Q: What does ML-r²SCAN+rVV10 give for CePO₃ (P2₁/c)?
A: The maximum local magnetic moment is 1.0 Bohr magnetons.

Task: estimate the ML-r²SCAN shifted to the HSE06 gap result for Rb₂SnCl₂F₄ (R3̄m).
Answer: Abbe number V_d 58

Task: estimate the ML-r²SCAN+U result for CaCuSiO4 (P4122) (at 300 K).
Answer: κ_L along c 5 W m⁻¹ K⁻¹

Task: estimate the ML-r²SCAN+rVV10 result for Y (0001) on ilmenite-structured MgTiO₃ (0001) (remark: this method failed a lab check).
Answer: W_ad (capped at 2γ_metal) 2.0 J/m^2

Q: What does ML-DFT (r2SCAN) give for Ba₂Pt₆AlMg (R3̄m)?
A: The ρλ is 29 ×10⁻¹⁶ Ω m².

Q: What does ML-DFT (r2SCAN) give for PtGeO₄ (I4₁md)?
A: The piezoelectric voltage constant g_33 maximized over crystal orientation is 4 mV m/N.

Task: estimate the ML-r²SCAN shifted to the HSE06 gap result for Na2Al2Se3S (C2).
Answer: direct optical absorption onset E_onset at 10 μm⁻¹ 4.8 eV

Task: estimate the ML-DFT (r2SCAN) result for ZnNb₄Ru₅ (P4/mmm).
Answer: second-order elastic constant C66 79 GPa

Task: estimate the ML-DFT-PBEsol result for Y₆HfNi₁₄Ag₃Ge₁₀ (Pca2₁).
Answer: elastic modulus (E) 158 GPa

Task: estimate the ML-DFT (r2SCAN) result for Ti₄PtC₂ (Cmcm).
Answer: R(650 nm) 48 %

Task: estimate the ML-DFT (r2SCAN) result for RbCuHfSe₂S (Cmcm) (calculated at 300 K).
Answer: κ_L at 100 nm grain size 1.6 W m⁻¹ K⁻¹

Q: What does ML-r²SCAN+rVV10 give for NdScSe3 (R3m)?
A: The F_vib(200 K) is -3 meV/atom.

Q: What does ML-DFT (r2SCAN) give for MgPdN (Pnma)?
A: The magnetic moment is 0.00 μB/atom.

Q: What does ML-r²SCAN+rVV10 give for Be2Sn2AsP3 (C2)?
A: The second-order elastic constant C33 is 141 GPa.

Task: estimate the ML-DFT (r2SCAN) result for Na₃PSe₃ (P2₁3).
Answer: F_vib(50 K) 27 meV/atom

Task: estimate the ML-DFT (r2SCAN) result for LaIr₂Al₃ (Cmcm).
Answer: binding energy per atom relative to free atoms (SOC included) 5.5 eV atom⁻¹